As$_{6}$Be$_{2}$Cd (P4, #75), Si$_{As}$ center | ML-r2SCAN+rVV10 with HSE06 band edges (remark: further charges may be stable) | (−/0) CTL above the VBM 0.13 eV